ML estimates for known or invented materials:

ML-DFT (r2SCAN) predicts that a CaMg2 contact to diamond(001) has an interface energy per unit area of 3.5 J/m2.